Rough figures, taken from calculations and perturbed at random.

In the case of 1L-CaI2/1L-MoO3 (remark: this method failed a lab check: barrier for holes), the valence band offset of the bottom layer with respect to the top layer from approximate r2SCAN+rVV10 with HSE06 band edges is about -2.59 eV.
What does approximate HSE06 + SOC give for the conduction band offset of the second layer with respect to the first layer of Mg0.3125Zn0.6875O/Mg0.0625Zn0.9375O on ZnO(0001)? -0.12 eV.
This section concerns Al on Ga's site next to Si on Ga's site in beta-Ga2O3 (C2/m), whose ΔE relative to the closest pair (lowest found, q = +1, d = 4.47 Å) in approximate DFT-r2SCAN is about 0.1 eV.
With the approximate DFT-HSE06 functional, the binding energy Eb for neutral defects (positive if bound) for the C-B pair (C_Si–B_Si) in quartz (silicon(IV) oxide) (#154) works out to 0.65 eV.
[approximate DFT-r2SCAN] The formation energy ΔEf per vacancy for diffusion of Ta-site Zn via Ta vacancies in bcc elemental tantalum (#229) is about 3.5 eV.
Method: approximate r2SCAN+rVV10 with HSE06 band edges; property: conduction band offset of the film with respect to the substrate; structure: P-31m SrSb2O6(10-12) on Fd-3m Si(100); value: -0.33 eV.
Approximate r2SCAN (Ansatz, on a learned potential's structure, mesh ang: 24, spin orbit: True) predicts the segregation energy per defect for the Cl-doped Ir Σ11(332) grain boundary (loose and tight sites both substituted) to be about -2.5 eV.
This section concerns ML Sb2Te3/AuIn2(111), whose work of separation without relaxation in approximate r2SCAN+rVV10 is 0.5 J/m2.
System: the P-N pair (P_Si–N_O) in zircon (ZrSiO4); functional: approximate DFT-r2SCAN; ΔE relative to the closest pair (lowest found, q = 0, d = 3.56 Å): 1.0 eV.
Our approximate r2SCAN (VASP, on a learned potential's structure, coarse mesh) estimate of the segregation energy per defect for the second variant of the (21-30) grain boundary in ruthenium with the atom at its most crowded site removed is -0.78 eV.
The approximate DFT-HSE06 prediction for the metastable E_CBM - E(-/2-) of the F-F pair (F_O–F_O) in hafnium(IV) silicate (#141) (remark: the host may rearrange around F_O–F_O(-2)) is 1.22 eV.
The approximate DFT-HSE06 result for the energy to transfer the dopant from the InP interior to the interface of H_i at the In0.5Ga0.5As/InP(001) heterointerface (areal density 1.43 × 10¹⁴ cm⁻²) is about 0.0 eV.
